Approximate values from a learned model for known or invented materials:

Dy6O12W [R-3, rhombohedral], O-site N by ML-r²SCAN+rVV10 with HSE06 band edges (remark: further charges may be stable; 4f levels left out) -> transition level above valence band (0/-1) 1.54 eV